Estimates, from a fitted model

For each compound: ML-estimated formation enthalpy [eV/at.]; ML-estimated heat conductivity [W/(m K)]; ML-estimated volume per atom [Å^3]
Sn₄Fe₃, -0.02 5.5 17.9
YbCd₂, -0.35 30.4 26
CsBiF₄ (space group P-6, no. 174), -2.61 0.57 18.9
Nb2O, -1.45 25.0 14.0
CsBi, -0.49 0.69 48
TbSeBr, -2.14 1.76 30
calcium triphosphide, -0.70 3.48 20
LiSiNdO₄ (space group I-4, no. 82), -3.35 2.64 11.4
vanadium(V) chloride, -1.08 1.28 26
LaCCs₂F, -1.25 0.80 31
Nb₂N₀.₂₇O₀.₇₃, -1.29 18.0 13.8
Ir0.89Mo0.11O2, -0.97 53 10.8
Zr₀.₈Cu₀.₂H₁.₉₆, -0.48 20.8 8.7
GST427, -0.19 0.83 29
LiC₃, 0.05 23.9 10.0
osmium(IV) fluoride, -1.68 3.14 13.3
Zn₂Li, -0.19 76 15.0
CrRh, -0.10 42.5 13.3
chromium(VI) sulfide, -0.63 5.2 17.5
Na₁₇Sn₄, -0.24 0.97 31
La2ClOI3, -2.54 1.11 32
Zn₆Ni, -0.18 66 13.8
aluminium monoselenide, -0.98 14.3 24
La₂AlRh₉ (space group P6/mmm, no. 191), -0.48 14.7 17.1
CsYC₂O₆, -2.39 1.77 14.9
Tl₃AuTe₂, -0.24 0.403 30
indium trichloride, -1.40 1.69 27
Ca5C3, -0.22 4.82 22
BaZn₂ (space group P6₃/mmc, no. 194), -0.21 9.7 27
Y₅Fe₂, -0.04 1.55 26
NaCdBr₃, -1.37 0.62 28
NaAs, -0.40 1.38 24